Surrogate-model predictions

{"compound": "Fm-3m Li2Se(110) on Pnma LaScO3(001)", "method": "ML-predicted r2SCAN+rVV10", "work of separation (WoS) [J m⁻²]": 1.32}
{"compound": "Li(110) on SrMoO3(110) (cubic perovskite structure)", "method": "ML-predicted r2SCAN+rVV10", "remark": "this method has passed no lab check, and failed one on pairs that react", "interfacial cleavage energy [J m⁻²]": 1.61}
{"compound": "orthorhombic Ir3Si4(100)/hexagonal Ti2AlN(0001) stack", "method": "ML-predicted r2SCAN+rVV10", "work of separation (WoS) [J m⁻²]": 4.59}
{"compound": "P63/mcm Zr5Si3(10-10) on P6/mmm LaCu2(10-11)", "method": "ML-predicted r2SCAN+rVV10", "work of separation (WoS) [J m⁻²]": 2.71}
{"compound": "Cmcm VB(010) on Pmmn TaNi3(100)", "method": "ML-predicted r2SCAN+rVV10", "work of separation (WoS) [J m⁻²]": 5.31}
{"compound": "tetragonal TaRu(110)/orthorhombic Pd7Se4(010) stack", "method": "ML-predicted r2SCAN+rVV10", "work of separation (WoS) [J m⁻²]": 3.45}
{"compound": "Fm-3m Al(100) on P4/nmm SrTiN2(001)", "method": "ML-predicted r2SCAN+rVV10", "remark": "this method failed a lab check: work of separation", "work of separation (WoS) [J m⁻²]": 1.21}
{"compound": "Fd-3m La2Hf2O7(110) on Fd-3m Gd2Sn2O7(110)", "method": "ML-predicted r2SCAN+rVV10", "work of separation (WoS) [J m⁻²]": 2.45}
{"compound": "cubic Cs2PtCl6(111)/hexagonal InN(0001)A stack", "method": "ML-predicted r2SCAN+rVV10", "work of separation (WoS) [J m⁻²]": 0.82}
{"compound": "hexagonal Hf2S(10-12)/tetragonal K2PdCl4(111) stack", "method": "ML-predicted r2SCAN+rVV10", "remark": "this method failed a lab check: work of separation", "work of separation (WoS) [J m⁻²]": 1.95}
{"compound": "I4/mmm TiGa3(112) on I4/m Hf5Te4(100)", "method": "ML-predicted r2SCAN+rVV10", "work of separation (WoS) [J m⁻²]": 1.13}
{"compound": "tetragonal SrNb4O6(001)/cubic Fe3O4(100) stack", "method": "ML-predicted r2SCAN+rVV10", "work of separation (WoS) [J m⁻²]": 1.99}